Surrogate-model predictions (not first-principles results):

[ML-r2SCAN+U+rVV10] Ag2PbMnBr8 [P4/mbm]: predicted band gap = 0.00 eV